Surrogate-model predictions

hexagonal boron nitride, La_B-Co_i associate
functional: surrogate HSE06
remark: shallow levels aren't counted
triple donor level (3+/2+) above E_v: 0.01 eV

c-indium(III) oxide, P_O-Sn_In associate
functional: estimated HSE06
association energy (neutral pair from neutral constituents, energy cost of separating the pair): 1.29 eV

ferroelectric orthorhombic hafnia, Fe_Hf-Sr_Hf associate
functional: surrogate HSE06
remark: shallow levels aren't counted
double acceptor level (-/2-) above E_v: 1.46 eV

4H-silicon carbide (space group P6_3mc), P_Si-Ti_C associate
functional: surrogate HSE06
remark: shallow levels aren't counted
double donor level (2+/+) above E_v: 0.33 eV

AlN (space group P63mc), Ar migration by the interstitial mechanism, wurtzite, charge 0
functional: ML-predicted r2SCAN
migration barrier: 0.98 eV

wurtzite gallium(III) nitride, C_N-Fe_i associate
functional: ML-estimated HSE06
remark: shallow levels aren't counted
double donor level (2+/+) above E_v: 0.66 eV

α-aluminum oxide, C_Al-Lu_Al associate
functional: estimated HSE06
association energy (E_F at the CBM, energy cost of separating the pair): 3.45 eV

monoclinic ZrO2 (space group P21/c), Fe on Zr's site next to Y on Zr's site
functional: estimated HSE06
association energy (Fe_Zr^2- + Y_Zr^- → (Fe_Zr–Y_Zr)^3-, energy cost of separating the pair): -0.28 eV